Machine-learning estimates, not calculations

4H-SiC in P63mc, single F atom replacing C directly beside an interstitial Li atom
functional: surrogate HSE06
binding energy (Fermi level at mid-gap): 0.57 eV

silicon, first-neighbour pair formed by N on the Si sublattice and Pd at a site normally held by Si
functional: ML-predicted HSE06
binding energy (attraction positive) for N_Si(0) + Pd_Si(0) → N_Si–Pd_Si(0): 1.55 eV

zinc-blende GaAs, nearest-neighbor pair of a Cu_i interstitial and a Hf atom occupying a Ga site
functional: ML-estimated HSE06
remark: shallow levels aren't counted
ε(+2/0) referenced to the valence band edge: 0.93 eV

cassiterite (SnO2), Be occupying one Sn site and Ag at a site normally held by Sn side by side
functional: ML-HSE06
binding energy for E_F pinned at the conduction band's bottom: -1.67 eV

ZnTe in F-43m, Se migration by the vacancy mechanism, zinc-blende, on Te's site, paired with a vacancy of Te, charge 0
functional: surrogate HSE06
migration energy: 2.05 eV

Si2N2O in Cmc21, As_O-Ge_Si pair
functional: surrogate HSE06
binding energy of the complex formed via As_O(-1) + Ge_Si(-2) → As_O–Ge_Si(-3): -0.54 eV

wurtzite GaN, Hf_Ga-Ga_i pair
functional: surrogate HSE06
remark: shallow levels aren't counted
thermodynamic charge transition level (+4/+2) from the valence band: 1.52 eV

rhombohedral perovskite LaAlO3, In_Al-K_Al complex
functional: surrogate HSE06
remark: shallow levels aren't counted
+1/0 level relative to the VBM: 0.52 eV

HfO2 in Pca21, V_O-Na_i pair
functional: estimated HSE06
equilibrium binding energy at the host's own trapped hole's level: -0.03 eV

anatase (TiO2), first-neighbour pair formed by an empty Ti lattice site and an extra Na atom between lattice sites
functional: estimated HSE06
energy lowering upon pairing, v_Ti(0) + Na_i(+1) → v_Ti–Na_i(+1): 0.69 eV

wurtzite AlN, B on Al's site next to interstitial Co
functional: estimated HSE06
binding energy (positive if they attract) (Fermi level at mid-gap): 0.79 eV

C in Fd-3m, As on C's site next to H on C's site
functional: surrogate HSE06
binding energy (positive if they attract) (between neutral defects): 8.81 eV

β-Si3N4, Si on N's site next to Y on Si's site
functional: surrogate HSE06
remark: shallow levels aren't counted
0/-2 ionization level above the VBM: 3.94 eV

m-ZrO2, one W atom in place of a host Zr atom with Ga substituting for Zr as its nearest neighbour
functional: surrogate HSE06
fixed-charge binding energy for Ga_Zr(-1) + W_Zr(-1) → Ga_Zr–W_Zr(-2): -0.02 eV

quartz (SiO2) in P3221, N on O's site next to interstitial Cu
functional: estimated HSE06
remark: shallow levels aren't counted
transition level above valence band (0/-2): 6.98 eV

hexagonal La2O3, Br_O-H_i complex
functional: ML-HSE06
defect-pair binding energy for Br_O(-1) + H_i(-1) → Br_O–H_i(-2): 0.23 eV

h-BN in P63/mmc, complex of the Zr_B substitutional defect and Zr on the B sublattice at nearest-neighbour separation
functional: ML-HSE06
remark: shallow levels aren't counted
transition level above valence band (-1/-2): 5.3 eV

InGaZnO4 in P2/m, complex of a single Si atom replacing In and Ti substituting for Zn at nearest-neighbour separation, an ordered alloy
functional: surrogate HSE06
binding energy (positive if they attract) (Fermi level at the valence band's top): -0.32 eV

Cu2O in Pn-3m, H_i-Ni_i pair
functional: estimated HSE06
pair binding energy for a Fermi level at the conduction band's bottom: 0.42 eV

beta-Ga2O3, Co_i-Mn_i pair
functional: estimated HSE06
binding energy for all-neutral constituents: 0.21 eV

α-Al2O3, nearest-neighbour pair of the N-on-O substitution and interstitial F
functional: surrogate HSE06
complex binding energy for total charge 0: 1.53 eV

fluorite CaF2, niobium at a calcium site paired with interstitial calcium
functional: ML-predicted HSE06
binding energy with pair and constituents neutral: 2.9 eV

Hf0.5Zr0.5O2 in hafnia's polar orthorhombic form, with Hf and Zr in alternate (001) planes, substitutional Si on the Hf sublattice paired with a K interstitial
functional: ML-predicted HSE06
binding energy (positive if they attract) (Si_Hf(0) + K_i(+1) → Si_Hf–K_i(+1)): 0.83 eV

alpha-quartz GeO2, In at a site normally held by Ge and Hf substituting for Ge side by side
functional: ML-estimated HSE06
binding energy with the Fermi level at mid-gap: -0.05 eV